# Properties predicted by machine learning (not calculations)

ML-r2SCAN+rVV10 run on amorphous Ge36Si25Se39 (remark: a learned potential made the glass) finished: elastic modulus = 44.5 GPa
ML-r2SCAN+rVV10 run on amorphous Si47C31H12O10 at 2.242 g/cm³ (remark: a learned potential made the glass) finished: elastic modulus = 133 GPa
ML-r2SCAN+rVV10 run on C-H-B glass (14 at.% H and 9 at.% B, balance C, 2.213 g/cm3) (remark: a learned potential made the glass) finished: elastic modulus = 259 GPa
ML-r2SCAN+rVV10 run on Ge0.23As0.45Se0.32 glass (remark: a learned potential made the glass) finished: elastic modulus = 25.7 GPa
ML-r2SCAN+rVV10 run on amorphous Al57Y23Si20 oxynitride with 31% N (remark: a learned potential made the glass) finished: elastic modulus = 145 GPa
ML-r2SCAN+rVV10 run on Zn0.48In0.45Sn0.07O1.29 glass (remark: a learned potential made the glass) finished: elastic modulus = 104 GPa
ML-r2SCAN+rVV10 run on B–N glass (25 at.% B and 75 at.% N, 2.583 g/cm3) (remark: a learned potential made the glass) finished: elastic modulus = 301 GPa
ML-r2SCAN+rVV10 run on SiHfZrBaOxNy glass (Si:Hf:Zr:Ba = 34:22:23:21, O:N = 71:29) (remark: a learned potential made the glass) finished: elastic modulus = 94 GPa
ML-r2SCAN run on amorphous Ti59Zr30B11 (remark: a learned potential made the glass; the modulus is about 15% above a fully relaxed glass's) finished: elastic modulus = 87 GPa
ML-r2SCAN+rVV10 run on amorphous B49N35Al16 at 1.791 g/cm³ (remark: a learned potential made the glass) finished: elastic modulus = 128 GPa
ML-r2SCAN run on Zr0.59Fe0.27Nb0.14 glass (remark: a learned potential made the glass; the modulus is about 15% above a fully relaxed glass's) finished: elastic modulus = 73 GPa
ML-r2SCAN run on Fe0.53Co0.14B0.2C0.13 glass (remark: a learned potential made the glass; the modulus is about 15% above a fully relaxed glass's) finished: elastic modulus = 197 GPa